Rough figures, taken from calculations and perturbed at random

## 2H-WSe2 (P63/mmc), Cl on Se's site next to Mo on W's site
approximate HSE06 results
binding energy (positive if they attract) (Fermi level at the conduction band's bottom): 0.54 eV

## beta-silicon nitride (P6₃/m), antisite Si on the N sublattice complexed with an Al atom occupying a Si lattice site
approximate HSE06 results
binding energy (positive if they attract) (Al_Si(-1) + Si_N(+1) → Al_Si–Si_N(0)): 0.29 eV

## 4H-SiC (P63mc), N on C's site next to P on Si's site
approximate HSE06 results
binding energy (positive if they attract) (Fermi level at mid-gap): -1.38 eV

## polar orthorhombic hafnium oxide (Pca2₁), O vacancy complexed with a Zr atom occupying a Hf lattice site
approximate HSE06 results
binding energy (positive if they attract) (Zr_Hf(0) + v_O(-2) → Zr_Hf–v_O(-2)): 0.36 eV

## cubic Sc2O3 (Ia-3), vacancy of O next to a vacancy of Sc
approximate HSE06 results
binding energy (positive if they attract) (v_O(+2) + v_Sc(-3) → v_O–v_Sc(-1)): 2.81 eV

## ordered Hf₀.₅Zr₀.₅O₂ (Pc), Ga atom occupying a Hf lattice site complexed with an Al atom occupying a Hf lattice site, an ordered alloy
approximate HSE06 results
binding energy (positive if they attract) (Al_Hf(-1) + Ga_Hf(-1) → Al_Hf–Ga_Hf(-2)): 0.09 eV

## cubic yttrium oxide, Zr atom occupying an Y lattice site complexed with a Hf atom occupying an Y lattice site
approximate HSE06 results
binding energy (positive if they attract) (between neutral defects): 0.16 eV

## alpha-gallium nitride, H interstitial complexed with a F atom occupying a N lattice site
approximate HSE06 results
binding energy (positive if they attract) (Fermi level at mid-gap): 0.04 eV

## anatase titanium dioxide, N atom occupying an O lattice site complexed with an Al atom occupying a Ti lattice site
approximate HSE06 results
remark: Al_Ti–N_O(+6) may not be converged; the host may rearrange around N_O(+7); N_O(+7) may not be converged
binding energy (positive if they attract) (Al_Ti(-1) + N_O(+7) → Al_Ti–N_O(+6)): 2.08 eV

## germanium-I, S substitutional complexed with a S substitutional
approximate HSE06 results
binding energy (positive if they attract) (S_Ge(+1) + S_Ge(+1) → S_Ge–S_Ge(+2)): 2.14 eV

## A-type lanthanum oxide, O interstitial complexed with a F atom occupying an O lattice site
approximate HSE06 results
remark: the host may rearrange around F_O–O_i(+1)
binding energy (positive if they attract) (F_O(+1) + O_i(0) → F_O–O_i(+1)): -0.19 eV

## InGaZnO4 (P2/m), Al on Ga's site next to Al on Ga's site, an ordered alloy
approximate HSE06 results
binding energy (positive if they attract) (Al_Ga(0) + Al_Ga(0) → Al_Ga–Al_Ga(0)): 0.2 eV

## disilicon dinitride oxide (Cmc2₁), F atom occupying an O lattice site complexed with a B atom occupying a Si lattice site
approximate HSE06 results
binding energy (positive if they attract) (B_Si(-1) + F_O(+1) → B_Si–F_O(0)): 2.83 eV

## monoclinic zirconia, O vacancy complexed with a N atom occupying an O lattice site
approximate HSE06 results
binding energy (positive if they attract) (Fermi level at the conduction band's bottom): -0.13 eV

## zinc-blende gallium arsenide (F4̄3m), Cu atom occupying a Ga lattice site complexed with a C atom occupying an As lattice site
approximate HSE06 results
remark: C_As–Cu_Ga(0) may not be converged
binding energy (positive if they attract) (between neutral defects): -0.82 eV

## zincite (zinc oxide), N atom occupying an O lattice site complexed with an Al atom occupying a Zn lattice site
approximate HSE06 results
binding energy (positive if they attract) (Al_Zn(+1) + N_O(0) → Al_Zn–N_O(+1)): -0.33 eV

## alpha-quartz germanium dioxide (P3₁21), H interstitial complexed with the Ge vacancy
approximate HSE06 results
remark: v_Ge–H_i can rearrange into a lower defect; v_Ge can rearrange into a lower defect
binding energy (positive if they attract) (v_Ge(-1) + H_i(+1) → v_Ge–H_i(0)): 2.98 eV

## β-gallium oxide (C2/m), In atom occupying a Ga lattice site complexed with a Ca atom occupying a Ga lattice site
approximate HSE06 results
binding energy (positive if they attract) (between neutral defects): 0.18 eV

## alpha-quartz SiO2 (P3221), Al on Si's site next to F on O's site
approximate HSE06 results
binding energy (positive if they attract) (Al_Si(0) + F_O(+1) → Al_Si–F_O(+1)): 0.75 eV

## diamond cubic silicon, Sb substitutional complexed with a Pt substitutional
approximate HSE06 results
binding energy (positive if they attract) (Fermi level at the conduction band's bottom): 1.32 eV

## MgO (Fm-3m), Al on Mg's site next to Al on Mg's site
approximate HSE06 results
binding energy (positive if they attract) (Al_Mg(+1) + Al_Mg(+1) → Al_Mg–Al_Mg(+2)): -0.47 eV

## h-boron nitride, B vacancy complexed with an O atom occupying a N lattice site
approximate HSE06 results
remark: v_B can rearrange into a lower defect
binding energy (positive if they attract) (O_N(+1) + v_B(-1) → O_N–v_B(0)): 3.07 eV

## ZnTe (F-43m), Al on Zn's site next to interstitial H
approximate HSE06 results
binding energy (positive if they attract) (Fermi level at the valence band's top): -0.47 eV

## theta-alumina (C2/m), H interstitial complexed with a N atom occupying an O lattice site
approximate HSE06 results
binding energy (positive if they attract) (N_O(-1) + H_i(-1) → N_O–H_i(-2)): -1.05 eV